Surrogate-model predictions

| compound | space group | system | method | result |
|---|---|---|---|---|
| monoclinic HfO2 | - | In_Hf substitution beside As at an O site | estimated HSE06 | energy lowering upon pairing, As_O(+3) + In_Hf(-1) → As_O–In_Hf(+2) 1.43 eV |
| zinc-blende GaAs | - | nitrogen at an arsenic site beside fluorine on the arsenic site | estimated HSE06 | energy released by the reaction F_As(-2) + N_As(0) → F_As–N_As(-2) 0.46 eV |
| monoclinic ZrO2 | P21/c | Hf on Zr's site next to interstitial N | ML-HSE06 | binding energy with pair and constituents neutral -0.01 eV |
| wurtzite AlN | - | Si on Al's site next to W on Al's site | surrogate HSE06 | pair binding energy at total charge +3 -0.98 eV |
| InGaZnO4 | P2/m | nearest-neighbor pair of P in place of one In atom and N replacing an O atom, an ordered alloy | ML-HSE06 | binding energy for N_O(+4) + P_In(+2) → N_O–P_In(+6) -0.9 eV |
| Si-I | - | substitutional P on the Si sublattice paired with a Co interstitial | ML-estimated HSE06 | binding energy (positive if they attract) (Fermi level at the valence band's top) -0.53 eV |
| rock-salt MgO | - | extra Mn atom between lattice sites in the first coordination shell of Nb on the Mg sublattice | surrogate HSE06 | association energy for Nb_Mg(+1) + Mn_i(+1) → Nb_Mg–Mn_i(+2) 0.32 eV |
| cubic BAs | - | bromine substituting for arsenic next to a V_B vacancy | surrogate HSE06 | binding energy (positive if they attract) (Fermi level at mid-gap) 3.07 eV |
| wurtzite GaN | - | Ba on Ga's site next to interstitial Cu | estimated HSE06 | pair binding energy for a Fermi level at the valence band's top 0.04 eV |
| bixbyite Sc2O3 | - | C_O-N_O complex | estimated HSE06 | pair binding energy at total charge -3 -0.42 eV |
| 4H-SiC | P63mc | Fe replacing a C atom beside substitutional B on the Si sublattice | estimated HSE06 | binding energy (positive if they attract) (B_Si(-1) + Fe_C(+2) → B_Si–Fe_C(+1)) 2.71 eV |
| cubic diamond (C) | - | S on C's site next to interstitial O | surrogate HSE06 | association energy for S_C(0) + O_i(0) → S_C–O_i(0) 4.39 eV |
| bulk 2H-MoS2 | - | Sb occupying one Mo site with one Ge atom in place of a host Mo atom as its nearest neighbour | ML-HSE06 | reaction energy gain for Ge_Mo(0) + Sb_Mo(-1) → Ge_Mo–Sb_Mo(-1) 0.04 eV |
| diamond-cubic Ge | - | Sn on Ge's site next to interstitial C | ML-estimated HSE06 | pair binding energy (Sn_Ge(0) + C_i(0) → Sn_Ge–C_i(0)) 0.22 eV |
| HfSiO4 | I41/amd | In in place of one Si atom next to interstitial H | estimated HSE06 | stabilization energy of the pair in In_Si(-1) + H_i(+1) → In_Si–H_i(0) 0.8 eV |
| bixbyite Y2O3 | - | As on O's site next to C on Y's site | surrogate HSE06 | binding energy for As_O(0) + C_Y(+1) → As_O–C_Y(+1) 2.4 eV |